{"formula": "ErAl16Ag8", "sg": "C2/m", "xc": "ML-DFT (r2SCAN)", "phonon-limited resistivity at 300 K [μΩ cm]": 16}
{"formula": "Y2B4C", "sg": "Immm", "case": "(112) surface", "xc": "ML-DFT (r2SCAN)", "work function [eV]": 3.0}
{"formula": "monoclinic Y11PaTa3MoO28", "sg": "P2, monoclinic", "xc": "ML-DFT (r2SCAN)", "bulk modulus [GPa]": 160}
{"formula": "CdZnTe2(001)–Ta3Sb interface", "xc": "ML-r2SCAN with HSE06 band edges", "remark": "this method failed a lab check", "electron barrier [eV]": 0.8}